Properties predicted by machine learning for materials that may not exist (not simulated directly)

| crystal | space group | method | shear modulus [GPa] |
|---|---|---|---|
| tetragonal CoTa8 | #139 | ML-DFT-r2SCAN | 64 |
| trigonal Sn6IrBa2 | #164 | ML-DFT-r2SCAN | 24 |
| NdHfP2 | I-4m2 | ML-DFT-r2SCAN | 69 |
| tetragonal SnMnZnO4 | #91 | ML-r2SCAN+U | 55 |